monoclinic HfS3 (001)/cubic TaN (100)
functional: ML-r2SCAN+rVV10
remark: this method failed a lab check
work of separation per unit area: 1.44 J/m²

R-3c TeO3(01-12) on Pnma SrH2(100)
functional: ML-r2SCAN+rVV10
remark: this method failed a lab check
work of separation per unit area: 3.15 J/m²